In3RuHf2 (P6_3/mmc, #194) by ML-r²SCAN → permittivity at 633 nm (ε2) 20.0
TaMg4N5 (Immm, #71) by ML-r²SCAN → permittivity at 633 nm (ε2) 1.4
Ga3RhSr2 (R-3c, #167) by ML-r²SCAN → permittivity at 633 nm (ε2) 15.4
Pd4Sr3 (I4_1/a, #88) by ML-r²SCAN → permittivity at 633 nm (ε2) 12.8
AlCr3 (P4/mmm, #123) by ML-r²SCAN → permittivity at 633 nm (ε2) 20.5
IrPt2 (P-3m1) by ML-r²SCAN → permittivity at 633 nm (ε2) 25.5
ZnAu3Mg2Ca3 (Amm2, #38) by ML-r²SCAN → permittivity at 633 nm (ε2) 12.1
SnIn3Pd4Sr2 (P-4m2, #115) by ML-r²SCAN → permittivity at 633 nm (ε2) 9.7